Estimates, from a fitted model

C2/m AsTe2 — ML-estimated bandgap: 0.53 electron volts
In the case of K2CoTe2 (space group Ibam), the room-temperature ML-estimated fundamental gap is 2.3 eV.